monoclinic Ba2PtNb (P2_1/m) / ML-r2SCAN meta-GGA / localized surface plasmon resonance quality factor −ε1/ε2 at 633 nm: 0.05